* amorphous Si64Al30Y6 oxide: ML-r2SCAN with HSE06's shift (remark: a learned potential made the glass; this method failed a lab check) predicted E_g (Tauc) 6.6 eV
* Zn0.375Cd0.625S0.0625Se0.9375/Al0.125Ga0.875As0.5Sb0.5 heterojunction grown on GaAs0.0625Sb0.9375(001): ML-HSE06 + SOC (remark: this method failed a lab check) conduction band offset E_c(Al0.125Ga0.875As0.5Sb0.5) − E_c(Zn0.375Cd0.625S0.0625Se0.9375) 0.2 eV
* Si0.75Ge0.25/Si0.875Ge0.125 on Ge(110): ML-HSE06 + SOC (remark: this method failed a lab check) conduction band offset E_c(Si0.875Ge0.125) − E_c(Si0.75Ge0.25) -0.1 eV
* S-Ge-Te glass (28 at.% Ge and 10 at.% Te, balance S): ML-r2SCAN+rVV10 (remark: a learned potential made the glass) ΔE_f -0.2 eV per atom